Machine-learning estimates for known or invented materials (not calculations).

Task: estimate the ML-DFT-HSE06 result for Cs2BaTiSe5 in Pnma.
Answer: optical permittivity ε_opt 4.83

Q: What does ML-r2SCAN+rVV10 give for NbS2/monolayer ZrS3?
A: The work of separation without relaxation is 0.28 J/m2.

Q: What does ML-DFT-r2SCAN give for a neutral Gd vacancy in Gd3O4 in C2/m (Gd-rich)?
A: The defect formation energy is 2.66 eV.

Task: estimate the ML-r2SCAN+rVV10 result for TeS2O8 in C2 (remark: without LO-TO splitting).
Answer: ω_max(Γ) 1321 cm^-1